Surrogate-model predictions

| crystal | symmetry | case | theory | remark | result |
|---|---|---|---|---|---|
| wurtzite GaN | P63mc | interstitial F next to interstitial O | estimated HSE06 hybrid DFT | shallow levels aren't counted | transition level above valence band (+1/0) 0.78 eV |
| ferroelectric orthorhombic HfO<sub>2</sub> | - | Se-C pair (Se<sub>O</sub>–C<sub>i</sub>) | ML-estimated HSE06 hybrid DFT | shallow levels aren't counted | transition level above valence band (+4/0) 3.13 eV |
| zinc-blende InP | F-43m | Ga on P's site next to Lu on In's site | ML-estimated HSE06 hybrid DFT | shallow levels aren't counted | transition level above valence band (+1/0) 0.58 eV |
| monoclinic ZrO<sub>2</sub> | - | W-Co pair (W<sub>Zr</sub>–Co<sub>i</sub>) | ML-HSE06 hybrid DFT | shallow levels aren't counted | transition level above valence band (-2/-3) 5.1 eV |
| α-quartz SiO<sub>2</sub> | - | Be-Sr pair (Be<sub>Si</sub>–Sr<sub>Si</sub>) | estimated HSE06 hybrid DFT | shallow levels aren't counted | transition level above valence band (-1/-2) 3.67 eV |
| θ-Al<sub>2</sub>O<sub>3</sub> | C2/m | Ge-Te pair (Ge<sub>Al</sub>–Te<sub>O</sub>) | surrogate HSE06 hybrid DFT | shallow levels aren't counted | transition level above valence band (+2/+1) 0.94 eV |
| β-Si<sub>3</sub>N<sub>4</sub> | - | Cd-vacancy pair (Cd<sub>Si</sub>–V<sub>Si</sub>) | ML-HSE06 hybrid DFT | shallow levels aren't counted | transition level above valence band (-2/-3) 2.58 eV |
| ZB GaAs | - | Hf-vacancy pair (Hf<sub>Ga</sub>–V<sub>As</sub>) | ML-HSE06 hybrid DFT | shallow levels aren't counted | transition level above valence band (+2/0) 0.43 eV |